These calculated values have been blurred a little, so none is exact

[approximate HSE06] anatase TiO2 (I41/amd), nearest-neighbour pair of the Y_Ti substitutional defect and one Nb atom in place of a host Ti atom: transition level below conduction band (+1/0) = 2.76 eV
[approximate HSE06] InGaZnO4 (P2/m), Hf_In substitutional defect paired with W substituting for In at nearest-neighbour distance, an ordered alloy (remark: Hf_In–W_In(+4) may not be converged): depth of the +4/+3 level below the CBM = 1.55 eV
[approximate HSE06] silicon, As_Si-Pt_Si pair: transition level below conduction band (0/-1) = -0.18 eV
[approximate HSE06] monoclinic HfO2, single O vacancy as a nearest neighbour of the Al_Hf substitutional defect: energy of the +1/0 transition below the conduction band bottom = 1.64 eV
[approximate HSE06] wurtzite AlN (P63mc), magnesium in place of one aluminum atom next to zirconium substituting for aluminum: 0/-1 thermodynamic level below the CBM = 0.5 eV
[approximate HSE06] wurtzite GaN, nearest-neighbor pair of an extra, interstitial H atom and S on the N site: CBM-referenced depth of ε(+2/0) = 0.61 eV
[approximate HSE06] baddeleyite (ZrO2), Ca_Zr substitution paired with an O vacancy: energy of the 0/-1 transition below the conduction band bottom = 1.16 eV
[approximate HSE06] α-Al2O3, complex of substitutional Cl on the O site and one Ca atom in place of a host Al atom at nearest-neighbour separation: distance of the +1/0 level below the conduction band = 7.42 eV